Machine-learning estimates, not calculations

We ran surrogate HSE06 on Fe on Ge's site next to Ta on Ge's site in rutile GeO2 and found that its association energy for Fe_Ge(+1) + Ta_Ge(+1) → Fe_Ge–Ta_Ge(+2) is -0.11 eV.
We ran estimated HSE06 on Cl on C's site next to N on C's site in 4H-SiC and found that its fixed-charge binding energy for Cl_C(0) + N_C(+1) → Cl_C–N_C(+1) is 0.28 eV.
We ran estimated HSE06 on W at a Ti site next to a vacant O site in anatase TiO2 (space group I41/amd) and found that its binding energy for W_Ti(+2) + v_O(+2) → W_Ti–v_O(+4) is -0.29 eV.
We ran ML-HSE06 on substitutional Sr on the Ga sublattice next to interstitial F in wurtzite GaN and found that its binding energy (positive if they attract) (Sr_Ga(-1) + F_i(+1) → Sr_Ga–F_i(0)) is 1.26 eV.
We ran estimated HSE06 on Lu on Hf's site next to a vacancy of O in HfO2 (space group Pca21) and found that its binding energy for all-neutral constituents is 3.82 eV.
We ran estimated HSE06 on the Zn-on-Ga substitution directly beside the Zn vacancy in InGaZnO4 (space group P2/m) (an ordered alloy) and found that its binding energy (positive if they attract) (Zn_Ga(-1) + v_Zn(+1) → Zn_Ga–v_Zn(0)) is 0.61 eV.
We ran ML-predicted HSE06 on Cu on Al's site next to Hf on Al's site in α-Al2O3 and found that its reaction energy gain for Cu_Al(-2) + Hf_Al(+1) → Cu_Al–Hf_Al(-1) is 1.48 eV.
When F on the O site next to a Be_i interstitial in monoclinic ZrO2 (space group P21/c) is calculated with surrogate HSE06, the binding energy (positive if they attract) (Fermi level at the host's own trapped hole's level) is -0.36 eV.
When a complex of a fluorine interstitial defect and a vanadium interstitial defect in Si is calculated with estimated HSE06, the binding energy (E_F at the CBM, isolated defects minus complex) is 1.14 eV.
We ran ML-HSE06 on a complex of Mg in place of one In atom and an extra, interstitial Fe atom in bixbyite In2O3 and found that its energy gain upon Mg_In(-1) + Fe_i(+1) → Mg_In–Fe_i(0) is 0.81 eV.
We ran ML-predicted HSE06 on F at an interstitial site directly beside Se on the Ge sublattice in germanium and found that its charge-conserving binding energy for Se_Ge(+2) + F_i(-1) → Se_Ge–F_i(+1) is 0.86 eV.
We ran estimated HSE06 on Y on B's site next to interstitial C in hexagonal BN and found that its neutral-state association energy is 1.32 eV.